Zr2CoP (space group P21/m), Co and Zr on each other's sites, charge: 0
functional: ML-DFT-r2SCAN
energy cost of swapping two nearby atoms: 4.04 eV

LaTe2 (space group Cmce), La and Te on each other's sites, charge: 0
functional: ML-r2SCAN+rVV10
energy cost of swapping two nearby atoms: 3.71 eV

Bi₆IrPd₂ (space group #187), single Bi ↔ Pd site swap, charge: 0
functional: ML-DFT-r2SCAN
energy cost of swapping two nearby atoms: 1.73 eV

BaTeS₂O₈ (space group #12), single Te ↔ Ba site swap, charge: 0
functional: ML-DFT-r2SCAN
energy cost of swapping two nearby atoms: 2.26 eV

Tl6W2TeO18 (space group P21), Te and O on each other's sites, charge: 0
functional: ML-r2SCAN+rVV10
energy cost of swapping two nearby atoms: 4.53 eV

Na₂Ga₂Te₃ (space group #15), single Te ↔ Na site swap, charge: 0
functional: ML-DFT-r2SCAN
energy cost of swapping two nearby atoms: 2.37 eV

RaNdYB₂O₂F₁₀ (space group #1), single Nd ↔ Y site swap, charge: 0
functional: ML-DFT-r2SCAN
energy cost of swapping two nearby atoms: -0.12 eV

Co₂Zn (space group #139), single Zn ↔ Co site swap, charge: 0
functional: ML-DFT-r2SCAN
energy cost of swapping two nearby atoms: 0.20 eV